# Surrogate-model predictions for materials that may not exist

| Formula | Space group | Case | Theory | Remark | Result |
|---|---|---|---|---|---|
| CoNi2Ge3 (cobalt nickel germanide) | Pnma | (121) face | ML-r2SCAN meta-GGA | - | work function Φ 4.7 eV |
| Li2HgCl4 (lithium mercury chloride) | Cmmm | - | ML-r2SCAN+rVV10 | without LO-TO splitting | highest Γ-point phonon frequency 307 cm-1 |
| SnF4 (stannic fluoride) | I4/mmm | Mg dopant on a Sn site | ML-DD-RSH-CAM | further charges may be stable | donor level (1+/0) above E_v 2.7 eV |
| PrZn3 intermetallic | Pnma | (001) face | an ML model of the study of adsorption in HSE06 (starting from r2SCAN's structures) | - | E_ad of H using HSE06 -0.4 eV |
| Pb9As4S15 | R3m | - | ML-r2SCAN, quasi-harmonic to first order | - | r²SCAN orientation-averaged coefficient of linear thermal expansion at 300 K 16 ppm/°C |
| C10H14N8NiO2 | C2/m | - | ML-r2SCAN+rVV10 | - | hole effective mass m_p* 7 m0 |
| RbNaZn2Sb2 (rubidium sodium zinc antimonide) | P-3m1 | - | ML-TASK | - | predicted electronic band gap 1.4 eV |
| Ba2Zr3S8 (barium zirconium sulfide) | C2/m | - | ML-HSE06 hybrid DFT | - | ε_inf 5.6 |